Machine-learning estimates, not calculations

Within surrogate r2SCAN+rVV10, VB2(10-12) [P6/mmm] deposited on FeNi3(110) [Pm-3m] is found to have a W_sep of 4.28 J m⁻².

Within surrogate r2SCAN+rVV10, CaTi2O4(001) [Cmcm] deposited on HfTe2(0001) [P-3m1] is found to have a W_sep of 1.15 J m⁻².

P63/mmc MoTe2(0001) on P63/mmc Zr2N2S(0001) was studied in surrogate r2SCAN+rVV10, where its W_sep equals 0.6 J m⁻².

Co2MnAl(100) [Fm-3m] deposited on Ag(111) [Fm-3m] was studied in surrogate r2SCAN+rVV10, where its W_sep equals 2.77 J m⁻².

Within surrogate r2SCAN+rVV10, Fm-3m Na2S(111) on Pnnm InS(101) is found to have a W_sep of 0.54 J m⁻².

CuAlS2(110) [I-42d] deposited on GdAlO3(001) [Pnma] was studied in surrogate r2SCAN+rVV10, where its W_sep equals 1.79 J m⁻².

Within surrogate r2SCAN+rVV10, Pm-3m NiAl(110) on P-3m1 HfTe2(0001) is found to have a W_sep of 0.48 J m⁻².

BiTi8O7(010) [Cmmm] deposited on FeRh(100) [Pm-3m] was studied in surrogate r2SCAN+rVV10, where its W_sep equals 2.39 J m⁻².